According to ML-r²SCAN, SrMgTa3Os4Au2 (P4/mmm, tetragonal) has a density of states at the Fermi level with spin-orbit coupling of 0.429 per eV per atom.